Surrogate-model predictions

{"compound": "CoAl(110) (Pm3̄m)/GaAs(111)B (F4̄3m)", "method": "surrogate r2SCAN+rVV10", "remark": "this method failed a lab check: work of separation", "ideal work of separation (W_sep) [J/m²]": 2}